According to ML-r2SCAN+rVV10, NiAl(110) on B-terminated aluminium diboride-structured TaB2(0001) (remark: this method failed a lab check) has a work of separation of 3.11 J/m2.
According to ML-r2SCAN+U, the (101) surface plane of AlVO4 (P-421m) has an ionization potential of 7.55 eV.
According to ML-PBEsol, the (110) surface plane of CuNbRu2 (Fm-3m) has a vacuum work function of 4.71 eV.
At the ML-HSE06 + SOC level, the In0.3125Al0.3125Ga0.375N/AlN heterojunction (substrate: AlN(0001)) (remark: this method failed a lab check) shows a CBO (second layer − the first layer) of 1.72 eV.